{"formula": "MoSSe monolayer (S side down) contacted by Pb (111)", "xc": "ML-r2SCAN+rVV10", "rigid work of separation [J/m^2]": 0.46}
{"formula": "Pm-3m ScRh3(110) on R-3m Bi2Te3(0001)", "xc": "ML-r2SCAN+rVV10 with HSE06 band edges", "remark": "this method failed a lab check", "electron barrier height [eV]": -0.47}